At the ML-DFT-r2SCAN level, tetragonal MgZn2CrN4 in I-42m, No. 121 shows an electron mass (along c) of 1.08 m_e. At the ML-r2SCAN+U+rVV10 level, MnNiH2Br2Cl2 in P-1 shows an electron mass (along c) of 14.7 m_e. According to ML-DFT-r2SCAN, rhombohedral KIn3Cr2O8(OH)6 in R-3m, No. 166 has an electron mass (along c) of 13.8 m_e. According to ML-DFT-r2SCAN, monoclinic TbGaH2F2 in C2, No. 5 has an electron mass (along c) of 0.81 m_e. At the ML-DFT-r2SCAN level, tetragonal Li2PbCl4 in I-42d, No. 122 shows an electron mass (along c) of 2.45 m_e. At the ML-DFT-r2SCAN level, rhombohedral CuScO3 in R3c, No. 161 shows an electron mass (along c) of 3.1 m_e. According to ML-DFT-r2SCAN, trigonal CaMg2N2 in P-3m1, No. 164 has an electron mass (along c) of 0.34 m_e. At the ML-DFT-r2SCAN level, rhombohedral YBiO3 in R3c, No. 161 shows an electron mass (along c) of 0.68 m_e.